Machine-learning estimates for possibly hypothetical materials.

[ML-HSE06] SnAgMnLiS₄ (I4̄, no. 82): predicted VBM–CBM gap = 2.4 eV
[ML-DD-r²SCANH with spin-orbit coupling] Mg2BiAsO6 (R3): predicted VBM–CBM gap = 4.4 eV
[ML-HSE06] Y₇AsO₅ (Cmcm, no. 63): predicted VBM–CBM gap = 0.0 eV
[ML-HSE06] Sn₃Sc₆Sm₂CN₂O₁₇ (P3̄m1, no. 164) (remark: 4f levels left out): predicted VBM–CBM gap = 3.6 eV
[ML-HSE06] CaAcAl3O7 (P21): predicted VBM–CBM gap = 5.8 eV
[ML-HSE06] La17Zr6WO36 (P1): predicted VBM–CBM gap = 1.1 eV
[ML-HSE06] GaSeCl (Pnnm, no. 58): predicted VBM–CBM gap = 3.8 eV
[ML-HSE06] Zn₄BC₂As (R3̄m, no. 166): predicted VBM–CBM gap = 0.0 eV